formula	space group	theory	remark	highest optical phonon frequency at Γ [1/cm]
K<sub>4</sub>U<sub>3</sub>NbO<sub>12</sub>	Pc, #7	ML-r2SCAN+U	without LO-TO splitting	803
NaSnAsSN2	Pc	ML-r2SCAN+rVV10	without LO-TO splitting	1029
AgZn2BSe4	I-4	ML-r2SCANh	without LO-TO splitting	544
TeMoO<sub>4</sub>	Cc, #9	ML-hybrid DFT (HSE06)	without LO-TO splitting	870
Ra3SrTc4O12	P4mm	ML-PBEsol+U	without LO-TO splitting	718
B<sub>2</sub>AlAs<sub>3</sub>	C2, #5	ML-HSEsol	without LO-TO splitting	719
TlAlW<sub>2</sub>O<sub>8</sub>	P-3m1, #164	ML-DFT (r2SCAN)	without LO-TO splitting	1042
Sr2SnTeS3	Ama2	ML-r2SCAN+rVV10	without LO-TO splitting	345
MgIn<sub>2</sub>S<sub>4</sub>	I-42m, #121	ML-r2SCAN+rVV10	without LO-TO splitting	369
CeV<sub>3</sub>(BO<sub>3</sub>)<sub>4</sub>	Ibam, #72	ML-DFT (r2SCAN)	without LO-TO splitting	1332
SrAg<sub>2</sub>GeS<sub>4</sub>	I222, #23	ML-r2SCAN+rVV10	without LO-TO splitting	389
Co<sub>6</sub>Cu<sub>9</sub>Si<sub>3</sub>Ge<sub>4</sub>	Pm, #6	ML-DFT (r2SCAN)	without LO-TO splitting	379